Surrogate-model predictions

| crystal | symmetry | case | theory | result |
|---|---|---|---|---|
| alpha-quartz germanium oxide | P3121, No. 152 | Li-on-Ge substitution neighboring interstitial K | surrogate HSE | binding energy for (Li_Ge–K_i)^+ from Li_Ge^0 + K_i^+ (positive if bound) 1.64 eV |
| monoclinic HfO2 | P21/c | Ba on Hf's site next to interstitial Co | estimated HSE | binding energy for (Ba_Hf–Co_i)^3- from Ba_Hf^2- + Co_i^- (positive if bound) 0.15 eV |